Surrogate-model predictions

ML-r²SCAN+rVV10 gives LaH2(111)/Sr2Si(100) (remark: this method failed a lab check: work of separation) a work of separation W_sep of 0.7 J m-2. ML-r²SCAN+rVV10 gives Ba3W2O9(01-12)/BaMgF4(010) a work of separation W_sep of 0.7 J m-2. ML-r²SCAN+rVV10 predicts that Sb(0001)/CuAl2(101) has a work of separation W_sep of 0.9 J m-2. ML-r²SCAN+rVV10 predicts that CuMnAs(100)/GaP(100) (remark: this method failed a lab check: work of separation) has a work of separation W_sep of 1.8 J m-2. ML-r²SCAN+rVV10 predicts that LaRu2(111)/WSi2(001) has a work of separation W_sep of 3.4 J m-2. ML-r²SCAN+rVV10 gives Ti2AlN(0001)/TiS2(0001) (remark: this method failed a lab check: work of separation) a work of separation W_sep of 3.4 J m-2. ML-r²SCAN+rVV10 gives Ir3Si(001)/Pd7Se4(010) a work of separation W_sep of 3 J m-2. ML-r²SCAN+rVV10 gives In(101)/PrPt2(111) a work of separation W_sep of 2.4 J m-2. ML-r²SCAN+rVV10 gives ThSe(100)/K2S(110) (remark: this method failed a lab check: work of separation) a work of separation W_sep of 0.5 J m-2. ML-r²SCAN+rVV10 predicts that Ni(001) bonded to CaZrO3(001) (orthorhombic perovskite structure) (remark: this method failed a lab check: a work of adhesion's change between two substrates) has a work of separation W_sep of 1.7 J m-2. ML-r²SCAN+rVV10 gives I41md NbAs(001) on F-43m GaP(100) (remark: this method failed a lab check: work of separation) a work of separation W_sep of 3.2 J m-2. ML-r²SCAN+rVV10 predicts that Pnma PdGe(111) on P-3m1 TiTe2(0001) has a work of separation W_sep of 1 J m-2. ML-r²SCAN+rVV10 gives Cu(111) on TiB(210) (FeB structure) (remark: this method has passed no lab check, and failed one on pairs that react) a work of separation W_sep of 3.4 J m-2. ML-r²SCAN+rVV10 predicts that YNiSb(110)/TbNiSb(110) has a work of separation W_sep of 2.8 J m-2. ML-r²SCAN+rVV10 gives Mo5Si3(100)/Be(10-10) a work of separation W_sep of 4 J m-2. ML-r²SCAN+rVV10 predicts that Mg2Sn(110)/MgO(100) has a work of separation W_sep of 0.4 J m-2. ML-r²SCAN+rVV10 predicts that LaS(100)/In(001) has a work of separation W_sep of 1.1 J m-2. ML-r²SCAN+rVV10 gives IrO2(110)/ZrSe3(001) (remark: this method failed a lab check: work of separation) a work of separation W_sep of 0.7 J m-2. ML-r²SCAN+rVV10 predicts that TaTe2(20-1)/TiAl(001) has a work of separation W_sep of 2.1 J m-2. ML-r²SCAN+rVV10 gives Fm-3m Ag(111) on Pnma IrGe(011) a work of separation W_sep of 2 J m-2. ML-r²SCAN+rVV10 predicts that P63/mmc Be(0001) on Fddd Ag2SeO4(001) (remark: this method failed a lab check: work of separation) has a work of separation W_sep of 4 J m-2. ML-r²SCAN+rVV10 predicts that P4/mmm TiAl(001) on Pm-3m CsPbF3(100) (remark: this method failed a lab check: work of separation) has a work of separation W_sep of 2 J m-2. ML-r²SCAN+rVV10 gives ZrSi(010)/Nb5Te4(110) a work of separation W_sep of 1.3 J m-2. ML-r²SCAN+rVV10 gives P4/mcc TaTe4(100) on Pm-3m TiRe(110) a work of separation W_sep of 2.3 J m-2. ML-r²SCAN+rVV10 predicts that Fd-3m LaRh2(111) on R-3m B6As(01-12) (remark: this method failed a lab check: work of separation) has a work of separation W_sep of 2.7 J m-2. ML-r²SCAN+rVV10 gives P4/mmm SrNb4O6(001) on Fm-3m CaSe(100) (remark: this method failed a lab check: work of separation) a work of separation W_sep of 1.5 J m-2. ML-r²SCAN+rVV10 predicts that HoHg(100)/V2GaC(0001) has a work of separation W_sep of 3.4 J m-2. ML-r²SCAN+rVV10 predicts that Ag(001) bonded to SrMoO4(001) (scheelite structure) (remark: this method failed a lab check: a work of adhesion's change between two substrates) has a work of separation W_sep of 0.6 J m-2. ML-r²SCAN+rVV10 gives P-6m2 MoP(0001) on Fm-3m Cu(100) a work of separation W_sep of 4 J m-2. ML-r²SCAN+rVV10 predicts that LaSF(001)/ZnSe(100) has a work of separation W_sep of 0.9 J m-2. ML-r²SCAN+rVV10 predicts that IrO2(110)/TiSi2(010) [Fddd] has a work of separation W_sep of 3.6 J m-2. ML-r²SCAN+rVV10 gives CoGe2(110)/InTe(110) a work of separation W_sep of 1.5 J m-2.